Q: What does ML-r²SCAN give for HfO2 with an Al3Ru overlayer (remark: a learned potential made the glass; this method failed a lab check)?
A: The WF_eff is 3.47 eV.

Q: What does ML-r²SCAN give for largely disordered WPb on amorphous ZrO2 (remark: a learned potential made the glass; this method failed a lab check)?
A: The WF_eff is 4.09 eV.

Task: estimate the ML-r²SCAN result for HfO2 with a crystalline Re3W overlayer (remark: a learned potential made the glass; this method failed a lab check).
Answer: WF_eff 4.26 eV

Task: estimate the ML-r²SCAN result for Cr3Y on amorphous HfO2 (remark: a learned potential made the glass; this method failed a lab check).
Answer: WF_eff 3.39 eV

Task: estimate the ML-r²SCAN result for HfO2 with an Au3Ru overlayer (remark: a learned potential made the glass; this method failed a lab check).
Answer: WF_eff 4.83 eV

Q: What does ML-r²SCAN give for Cr3Ru on amorphous Al2O3 (remark: a learned potential made the glass; this method failed a lab check)?
A: The WF_eff is 4.17 eV.

Task: estimate the ML-r²SCAN result for HfO2 with a crystalline SrV overlayer, with 4.5 O/nm² at the interface (remark: a learned potential made the glass; this method failed a lab check).
Answer: WF_eff 3.30 eV

Task: estimate the ML-r²SCAN result for ZrO2 with a ScV overlayer (remark: a learned potential made the glass; this method failed a lab check).
Answer: WF_eff 3.60 eV

Q: What does ML-r²SCAN give for HfO2 with a largely disordered Hf3La overlayer, with 7 O/nm² at the interface (remark: a learned potential made the glass; this method failed a lab check)?
A: The WF_eff is 3.30 eV.

Task: estimate the ML-r²SCAN result for HfO2 with an YLa overlayer (remark: a learned potential made the glass; this method failed a lab check).
Answer: WF_eff 3.30 eV

Q: What does ML-r²SCAN give for HfO2 with a crystalline ReTi overlayer (remark: a learned potential made the glass; this method failed a lab check)?
A: The WF_eff is 3.96 eV.

Q: What does ML-r²SCAN give for ZrO2 with a Lu overlayer (remark: a learned potential made the glass; this method failed a lab check)?
A: The WF_eff is 3.60 eV.